This document contains no calculations or measurements, only machine-learned estimates of what each named method would give. Some random noise has been added.

Surrogate DFT-r2SCAN segregation energy (dopant energy at the best interface site minus that inside the semiconductor) for the Cd (hcp)/Si (111) heterointerface hosting substitutional Mg (remark: an idealized interface): -1.42 eV.
As for In (101) on BaF2 (111) (fluorite structure) with 1.1e15 S atoms per square centimetre trapped beneath the film (remark: this method failed a lab check: a work of adhesion's change between two substrates), the work of separation (relaxed separated slabs minus the joined interface, per unit area, with the impurity on its preferred side) with surrogate r2SCAN+rVV10 comes out at 0.4 J/m^2.
[surrogate r2SCAN+rVV10] The impurity-modified work of separation for In (101) deposited over 5.2 C atoms per square nanometre on ZnO (11-20) (wurtzite structure) (remark: this method failed a lab check: a work of adhesion's change between two substrates) is 0.8 J/m^2.
Surrogate DFT-HSE06 puts the E_bind (neutral defects, positive = bound) for the vacancy-tungsten pair (Va_O–W_Sr) in tetragonal SrTiO3 (I4/mcm) at 0.53 eV.
Question: For a single Fe interstitial at the interface between Mo3Ge and Si (111) (remark: an idealized interface), what is the solute segregation energy (energy with the dopant at its preferred interface site less that with it in the semiconductor) in surrogate DFT-r2SCAN? Answer: about -2.8 eV.
The surrogate r2SCAN+rVV10 data give the film-substrate work of separation (including relaxation, with the impurity remaining on the surface where it is more stable) for LaScO3 (010) (orthorhombic perovskite structure) covered first with 11.2 atoms/nm² of O and then with Ti (0001) (remark: this method failed a lab check: a work of adhesion's change between two substrates) as about 2.3 J/m^2.
The predicted relaxed work of adhesion for the La (111)/Ti2N (101) (anti-rutile structure) interface with F impurities at 6.2e14 cm⁻² (remark: this method has passed no lab check, and failed one on pairs that react), using surrogate r2SCAN+rVV10, is 1.93 J/m^2.
The relaxed work of separation (cost per unit area of detaching the film, with the impurity on the more favourable face) for the Au (111)/TiSi (001) (FeB structure) boundary decorated with a sheet density of 4.2e14 Al atoms per cm² (remark: this method has passed no lab check, and failed one on pairs that react), according to surrogate r2SCAN+rVV10, is 2.8 J/m^2.
The binding energy Eb (neutral pair from neutral constituents, isolated defects minus complex) that surrogate DFT-HSE06 assigns to the Te_O-S_O associate in rutile GeO2 is 0.0 eV.
